Rough figures, taken from calculations and perturbed at random.

Estimated segregation energy (from the interior of Si0.5Ge0.5) for the Si0.5Ge0.5/Ge(001) heterojunction with Na incorporated interstitially at the interface (sheet concentration of 0.78×10¹⁴ atoms/cm²) (remark: the alloy is an ordered stand-in) (approximate r²SCAN): 0.00 eV.
For substitutional Sn on Si site 1 (3 Ti and 3 Si neighbors) in layer 1 of the a-Ti0.50Si0.50/Si interface (sample 7), the shift of the electron barrier at the approximate r2SCAN (VASP, relaxed, k points: 4, spin orbit: False) level of theory is 0.0 eV.
We report the approximate HSE06 metastable transition level below conduction band (-3/-4) for the Si–Mg complex (Si_{Hf}–Mg_{Hf}) in HZO (HfZrO4) (Pc, monoclinic, ordered alloy) (remark: some electrons of Mg_Hf–Si_Hf(-4) may be the host's own; Mg_Hf–Si_Hf(-4) may not be converged) as 0.03 eV.
If you need the binding energy (positive if they attract) (between neutral defects) for the F–N complex (F_{i}–N_{O}) in m-zirconia (remark: N_O–F_i(0) can rearrange into a lower defect; N_O–F_i can rearrange into a lower defect; the host may rearrange around F_i(0); F_i can rearrange into a lower defect), approximate HSE06 gives about 1.60 eV.
If you need the shift of the band offsets (Al0.25Ga0.75N less GaN) for Al0.25Ga0.75N on GaN(0001) with H incorporated interstitially at the interface (sheet concentration of 2.85×10¹⁴ atoms/cm²), approximate HSE06 gives about -0.1 eV.
We consider Bi in place of Ge or Si at the interface of Si0.75Ge0.25 on Si(001) (1.69×10¹⁴ per cm²) (remark: the alloy is an ordered stand-in), for which the approximate r²SCAN partition energy (inside Si0.75Ge0.25 less inside Si) is about -0.05 eV.
The approximate HSE06 functional places the binding energy (positive if they attract) (between neutral defects) for C on O's site next to Ca on Ga's site in β-Ga2O3 (C2/m) at 1.98 eV.
If approximate HSE06 is used for F on O's site next to Hf on Zr's site in monoclinic ZrO2 (P21/c), the resulting binding energy (positive if they attract) (F_O(+1) + Hf_Zr(0) → F_O–Hf_Zr(+1)) is 0.11 eV.
Result for R32 Ni3S2(10-11) on Fd-3m Si(110) (remark: this method failed a lab check: a barrier's change between two metals on one substrate), approximate r2SCAN+rVV10 with HSE06 band edges level, hole barrier: about 0.65 eV.
For platinum diphosphide (100) (Pa-3) covered by iron platinum (001) (P4/mmm) (remark: this method failed a lab check: work of separation), approximate r2SCAN+rVV10 gives the work of separation as about 3.86 J/m².
The valence offset (film less substrate) for a CaSnF6(01-12) (R-3)/barium orthotitanate (001) (P21/c) stack, according to approximate r2SCAN+rVV10 with HSE06 band edges, is about -4.28 eV.
For the electron barrier from the first layer into the second for β-Al0.75Ga1.25O3/β-Al0.25In0.25Ga1.5O3 on β-Al0.5Ga1.5O3(001), the approximate dielectric-dependent hybrid + spin-orbit coupling value is -0.26 eV.
If you need the transition level above valence band (+2/+1) for Li on Ga's site next to Zr on Ga's site in β-Ga2O3 (C2/m), approximate PBE0 gives 1.28 eV.
As for the Mg–F complex (Mg_{Si}–F_{O}) in alpha-quartz silica (P3221, trigonal) (remark: F_O–Mg_Si(-3) may not be converged; at or just beyond a band edge in HSE06), the transition level above valence band (-1/-3) with approximate HSE06 comes out at about 7.83 eV.
